{"compound": "trigonal K₃TeO₃Cl", "space_group": "P3", "method": "ML-r2SCANh", "predicted VBM–CBM gap [eV]": 5.1}
{"compound": "monoclinic Au₆Zn₂Al₆Sr₃", "space_group": "P2/m", "method": "ML-r2SCAN", "predicted VBM–CBM gap [eV]": 0.0}
{"compound": "rhombohedral Cu₁₂Ag₃NaO₈", "space_group": "R-3m", "method": "ML-r2SCAN+U", "predicted VBM–CBM gap [eV]": 1.1}
{"compound": "La7Co14Ni7Ge17", "space_group": "P4/mbm", "method": "ML-r2SCAN", "predicted VBM–CBM gap [eV]": 0.0}